1. KTaO$_{3}$/PbTi$_{0.75}$Hf$_{0.25}$O$_{3}$ heterojunction grown on BaZr$_{0.25}$Ge$_{0.75}$O$_{3}$(001): an ML model of a dielectric-dependent hybrid+SOC (remark: this method failed a lab check) CBO (PbHf$_{0.25}$Ti$_{0.75}$O$_{3}$ − KTaO$_{3}$) -0.20 eV
2. RhZn$_{8}$ in I4/mmm, No. 139: ML-DFT (r2SCAN) mean linear CTE at 300 K 19.5 ×10⁻⁶ K⁻¹